Machine-learning estimates, not calculations

[ML-estimated HSE06] monoclinic HfO2, nearest-neighbour configuration of the Br-on-O substitution and F at a site normally held by O: complex binding energy, Br_O(-1) + F_O(+1) → Br_O–F_O(0) = 0.69 eV